Surrogate-model predictions

Q: What does ML-estimated r²SCAN+rVV10 give for Os(0001) on a Ta₂O₅(100) substrate (remark: this method failed a lab check: a work of adhesion's change between two substrates)?
A: The separation work is 1.3 J/m^2.

Task: estimate the ML-estimated r²SCAN+rVV10 result for a Sm(0001) [P6₃/mmc]/Hf₂Ge(101) [I4/mcm] stack.
Answer: ideal work of separation (W_sep) 2.6 J/m^2

Task: estimate the ML-estimated r²SCAN+rVV10 result for a NdHg(110) [Pm3̄m]/GaF₃(011̄2) [R3̄c] stack (remark: this method failed a lab check: work of separation).
Answer: ideal work of separation (W_sep) 1.9 J/m^2

Task: estimate the ML-estimated r²SCAN+rVV10 result for a Pr₂O₂Te(103) [I4/mmm]/ZnTe(110) [F4̄3m] stack.
Answer: ideal work of separation (W_sep) 0.5 J/m^2

Q: What does ML-estimated r²SCAN+rVV10 give for a Pt(111) [Fm3̄m]/Al₄CO₄(110) [Cmc2₁] stack (remark: this method failed a lab check: work of separation)?
A: The ideal work of separation (W_sep) is 1.1 J/m^2.

Task: estimate the ML-estimated r²SCAN+rVV10 result for P-3m1 MgBr2(0001) on Pmn21 Ag3PSe4(010).
Answer: ideal work of separation (W_sep) 0.2 J/m^2

Q: What does ML-estimated r²SCAN+rVV10 give for a Ru(101̄1) [P6₃/mmc]/HfSi(110) [Pnma] stack?
A: The ideal work of separation (W_sep) is 4.6 J/m^2.

Task: estimate the ML-estimated r²SCAN+rVV10 result for a Rh₂P(111) [Fm3̄m]/Ti₅Si₄(100) [P4₁2₁2] stack.
Answer: ideal work of separation (W_sep) 3.9 J/m^2

Task: estimate the ML-estimated r²SCAN+rVV10 result for I4/mmm Pa(101) on P-3m1 La2O3(0001) (remark: this method failed a lab check: work of separation).
Answer: ideal work of separation (W_sep) 2.1 J/m^2

Task: estimate the ML-estimated r²SCAN+rVV10 result for Im-3m Li(110) on Pca21 ZrO2(100) (remark: this method failed a lab check: work of separation).
Answer: ideal work of separation (W_sep) 1.5 J/m^2

Q: What does ML-estimated r²SCAN+rVV10 give for P42/nmc HfO2(001) on F-43m InP(110)?
A: The ideal work of separation (W_sep) is 0.7 J/m^2.

Q: What does ML-estimated r²SCAN+rVV10 give for a Sn(110) [I4₁/amd]/Mo₂N(001) [I4₁/amd] stack?
A: The ideal work of separation (W_sep) is 2.3 J/m^2.

Q: What does ML-estimated r²SCAN+rVV10 give for Pnma Nb2C(011) on Fm-3m Co2FeAl(110)?
A: The ideal work of separation (W_sep) is 2.9 J/m^2.

Q: What does ML-estimated r²SCAN+rVV10 give for a KCl(100) [Fm3̄m]/CdTe(110) [F4̄3m] stack?
A: The ideal work of separation (W_sep) is 0.2 J/m^2.

Task: estimate the ML-estimated r²SCAN+rVV10 result for P6/mmm TaB2(0001) on P-6m2 InSe(0001) (remark: this method failed a lab check: work of separation).
Answer: ideal work of separation (W_sep) 1.8 J/m^2

Task: estimate the ML-estimated r²SCAN+rVV10 result for a V₃Sb(110) [Pm3̄n]/LaInO₃(100) [Pnma] stack (remark: this method failed a lab check: work of separation).
Answer: ideal work of separation (W_sep) 3.3 J/m^2